Estimates, from a fitted model

# ML-estimated bulk modulus K [GPa]; ML-estimated mean atomic volume [Å³]; ML-estimated highest phonon frequency [wavenumbers]; ML-estimated Young's modulus [gigapascals]
Cr2NiSe4, 66 18.1 280 94
SrFePO (space group P4/nmm), 81 16.9 550 117
Li2Mg(CO3)2, 70 9.3 1500 109
Fe2.925Ca0.081Mg0.069Ga0.057Al1.843Si3O12, 179 9.6 1000 234
Ir0.8Au0.2, 303 14.6 190 370
Ir0.57Ru0.43, 333 13.9 220 510
Na3Ta2CuF15, 31.6 13.8 750 40.5
Li6Ga3Tc, 44.8 15.8 450 62